Surrogate-model predictions for possibly hypothetical materials

[ML-r2SCAN+rVV10] a-Ge20As17Te8Se55 (at.%) (remark: a learned potential made the glass): Young's modulus = 15.8 GPa
[ML-DFT-r2SCAN] SiPb8Se6O3 (110) [I4/mcm, no. 140]: adsorption energy of O by r2SCAN = 1.63 eV
[ML-r2SCAN+rVV10] C5H9N3 [P-1]: shear modulus = 6.2 GPa
[ML-r2SCAN+rVV10] Be4Te3S [Pmm2, no. 25]: shear modulus = 46.3 GPa